# A fitted model's guesses for possibly hypothetical materials (not simulated directly)

At the ML-r2SCAN meta-GGA level, the a-ZrO2/Rh3Hf interface, with 2 interfacial O atoms per nm² (remark: a learned potential made the glass) shows an unrelaxed W_sep of 3.47 J/m2.
At the ML-r2SCAN meta-GGA level, the a-Al2O3/Al3Sr interface (remark: a learned potential made the glass) shows an unrelaxed W_sep of 1.55 J/m2.
At the ML-r2SCAN meta-GGA level, the a-HfO2/crystalline W3Tc interface (remark: a learned potential made the glass) shows an unrelaxed W_sep of 2.74 J/m2.
According to ML-r2SCAN meta-GGA, the a-Al2O3/In3Pt interface, with 7 interfacial O atoms per nm² (remark: a learned potential made the glass) has an unrelaxed W_sep of 2.54 J/m2.
According to ML-r2SCAN meta-GGA, the a-Al2O3/largely disordered AlIr interface, with 4.5 interfacial O atoms per nm² (remark: a learned potential made the glass) has an unrelaxed W_sep of 3.56 J/m2.
At the ML-r2SCAN meta-GGA level, the a-HfSiO4/Mg3Ru interface, with 7 interfacial O atoms per nm² (remark: a learned potential made the glass) shows an unrelaxed W_sep of 2.28 J/m2.
According to ML-r2SCAN meta-GGA, the a-HfO2/Si3Os interface (remark: a learned potential made the glass) has an unrelaxed W_sep of 1.98 J/m2.
According to ML-r2SCAN meta-GGA, the a-Al2O3/MnRu interface (remark: a learned potential made the glass) has an unrelaxed W_sep of 1.65 J/m2.
According to ML-r2SCAN meta-GGA, the a-HfSiO4/largely disordered Tl3Ir interface, with 2 interfacial O atoms per nm² (remark: a learned potential made the glass) has an unrelaxed W_sep of 0.95 J/m2.
At the ML-r2SCAN meta-GGA level, the a-Al2O3/crystalline AuAlN2 interface, with 4.5 interfacial O atoms per nm² (remark: a learned potential made the glass) shows an unrelaxed W_sep of 3.02 J/m2.
According to ML-r2SCAN meta-GGA, the a-HfO2/TiAu interface (remark: a learned potential made the glass) has an unrelaxed W_sep of 2.86 J/m2.
At the ML-r2SCAN meta-GGA level, the a-ZrO2/TaMg interface (remark: a learned potential made the glass) shows an unrelaxed W_sep of 2.15 J/m2.
At the ML-r2SCAN meta-GGA level, Hf3Nb on amorphous Al2O3 (remark: a learned potential made the glass) shows an unrelaxed W_sep of 3.92 J/m2.
According to ML-r2SCAN meta-GGA, largely disordered NiBi on amorphous ZrO2 with 7 O/nm² between them (remark: a learned potential made the glass) has an unrelaxed W_sep of 1.91 J/m2.
At the ML-r2SCAN meta-GGA level, the a-ZrO2/LaTc interface (remark: a learned potential made the glass) shows an unrelaxed W_sep of 3.14 J/m2.
At the ML-r2SCAN meta-GGA level, the a-HfO2/largely disordered Pb3Ru interface (remark: a learned potential made the glass) shows an unrelaxed W_sep of 0.31 J/m2.
According to ML-r2SCAN meta-GGA, largely disordered HfPb on amorphous ZrO2 with 4.5 O/nm² between them (remark: a learned potential made the glass) has an unrelaxed W_sep of 3.78 J/m2.
At the ML-r2SCAN meta-GGA level, the a-HfO2/In3Zr interface (remark: a learned potential made the glass) shows an unrelaxed W_sep of 0.89 J/m2.
According to ML-r2SCAN meta-GGA, the a-ZrO2/CuW interface (remark: a learned potential made the glass) has an unrelaxed W_sep of 1.77 J/m2.
According to ML-r2SCAN meta-GGA, the a-HfO2/crystalline NiW interface, with 2 interfacial O atoms per nm² (remark: a learned potential made the glass) has an unrelaxed W_sep of 2.98 J/m2.
According to ML-r2SCAN meta-GGA, the a-HfO2/OsTa interface, with 4.5 interfacial O atoms per nm² (remark: a learned potential made the glass) has an unrelaxed W_sep of 3.48 J/m2.
According to ML-r2SCAN meta-GGA, the a-Al2O3/crystalline HfAlN2 interface, with 7 interfacial O atoms per nm² (remark: a learned potential made the glass) has an unrelaxed W_sep of 4.58 J/m2.
At the ML-r2SCAN meta-GGA level, Y3Ti on amorphous SiO2 (remark: a learned potential made the glass) shows an unrelaxed W_sep of 3.59 J/m2.
According to ML-r2SCAN meta-GGA, Zr on amorphous ZrO2 (remark: a learned potential made the glass) has an unrelaxed W_sep of 4.24 J/m2.
At the ML-r2SCAN meta-GGA level, the a-SiO2/In3Pd interface (remark: a learned potential made the glass) shows an unrelaxed W_sep of 0.04 J/m2.
According to ML-r2SCAN meta-GGA, the a-SiO2/TiZr interface (remark: a learned potential made the glass) has an unrelaxed W_sep of 3.38 J/m2.
According to ML-r2SCAN meta-GGA, the a-HfO2/NiZn interface (remark: a learned potential made the glass) has an unrelaxed W_sep of 1.23 J/m2.
At the ML-r2SCAN meta-GGA level, the a-HfO2/GaRu interface, with 2 interfacial O atoms per nm² (remark: a learned potential made the glass) shows an unrelaxed W_sep of 1.96 J/m2.
At the ML-r2SCAN meta-GGA level, the a-HfO2/crystalline Sb3AlN4 interface (remark: a learned potential made the glass) shows an unrelaxed W_sep of 1.41 J/m2.
At the ML-r2SCAN meta-GGA level, the a-Al2O3/largely disordered Pb3Ti interface (remark: a learned potential made the glass) shows an unrelaxed W_sep of 0.69 J/m2.
According to ML-r2SCAN meta-GGA, Zr3Ta on amorphous SiO2 (remark: a learned potential made the glass) has an unrelaxed W_sep of 3.16 J/m2.
According to ML-r2SCAN meta-GGA, crystalline HfTaC2 on amorphous ZrO2 (remark: a learned potential made the glass) has an unrelaxed W_sep of 2.17 J/m2.